Estimates for ideal, clean interfaces

| formula | functional | remark | work of separation [J/m²] |
|---|---|---|---|
| P6/mmm LaGa2 (10-12)/Pm-3m YB6 (110) junction | estimated r2SCAN+rVV10 | - | 2.69 |
| Pm-3m TbHg (100)/Fd-3m LaRu2 (100) junction | estimated r2SCAN+rVV10 | - | 3.44 |
| I4/mmm Mn3Ga(001) on R-3 Pd20Te7(01-12) | estimated r2SCAN+rVV10 | - | 3.29 |
| Pnma Ca2SiO4(100) on R-3m YOF(01-12) | estimated r2SCAN+rVV10 | - | 0.81 |
| P63/mmc Pr(0001) on F-43m SiC(111)B | estimated r2SCAN+rVV10 | this method failed a lab check: work of separation | 3.86 |
| Fm-3m LaBi (100)/Fm-3m PmPo (100) junction | estimated r2SCAN+rVV10 | - | 1.41 |
| C2/c Cu6Sn5 (100)/P-3m1 Ta2C (01-11) junction | estimated r2SCAN+rVV10 | - | 2.68 |
| CuPd (110)/thortveitite-structured Sc2Si2O7 (110) interface | estimated r2SCAN+rVV10 | this method failed a lab check: a work of adhesion's change between two substrates | 0.96 |
| P-6m2 MoC(11-20) on Pm-3m YZn(110) | estimated r2SCAN+rVV10 | - | 3.83 |
| Cmcm ZrSi2 (021)/R3c BiFeO3 (11-20) junction | estimated r2SCAN+rVV10 | this method failed a lab check: work of separation | 2.35 |
| Pnnm PtO2 (100)/Pbam Bi2Al4O9 (100) junction | estimated r2SCAN+rVV10 | - | 0.63 |
| Pbcn CaNb2O6 (010)/C2/c LuNbO4 (010) junction | estimated r2SCAN+rVV10 | - | 1.87 |
| Fm-3m HoTe(100) on R-3m KLaTe2(01-12) | estimated r2SCAN+rVV10 | this method failed a lab check: work of separation | 0.46 |
| C2/c Pd5B2 (100)/P-6m2 MoC (10-10) junction | estimated r2SCAN+rVV10 | - | 3.6 |
| I4/mcm Co2B (211)/Fm-3m Co (100) junction | estimated r2SCAN+rVV10 | - | 4.55 |
| I4/mmm SnF4(001) on P42/mnm MnO2(100) | estimated r2SCAN+rVV10 | - | 0.77 |